Within ML-r²SCAN+rVV10 with HSE06 band edges, PdSe2(001) covered by Al(100) (remark: this method failed a lab check) is found to have an electron Schottky barrier of 0.38 eV.

YSF(0001) covered by Ru2B3(10-11) was studied in ML-r²SCAN+rVV10 with HSE06 band edges (remark: this method failed a lab check), where its electron Schottky barrier equals 1.11 eV.